Output of a DFT surrogate for possibly hypothetical materials (not simulated directly):

Task: estimate the ML-r2SCAN+rVV10 result for the (010) surface of Ca2MnGaS5 (Cmc21).
Answer: E_vac − E_VBM 5.7 eV

Task: estimate the ML-r2SCAN+rVV10 result for amorphous Sb31Ge33Se36 (remark: a learned potential made the glass).
Answer: per-atom formation energy 0.0 eV atom⁻¹